Predictions of a model fitted to DFT for real and hypothetical materials (not first-principles results).

ML-r2SCAN run on a-SiO2/a-HfO2 heterostructure with a ternary oxide interlayer of 75 cation% Mo and 25 cation% V (remark: a learned potential made the glass; this method failed a lab check; the HfO2 is largely crystalline) finished: change in threshold voltage = -0.240 V
ML-r2SCAN run on a-SiO2/a-HfO2 heterostructure with a ternary oxide interlayer of 75 cation% W and 25 cation% Rb (remark: a learned potential made the glass; this method failed a lab check; the HfO2 is largely crystalline) finished: change in threshold voltage = -0.877 V
ML-r2SCAN run on amorphous SiO2/HfO2 with an oxide layer of 75% Zr and 25% Y (remark: a learned potential made the glass; this method failed a lab check; the HfO2 is largely crystalline) finished: change in threshold voltage = -0.152 V
ML-r2SCAN run on a-SiO2/a-HfO2 heterostructure with a ternary oxide interlayer of 50 cation% Ca and 50 cation% U (remark: a learned potential made the glass; this method failed a lab check; the HfO2 is largely crystalline) finished: change in threshold voltage = -0.382 V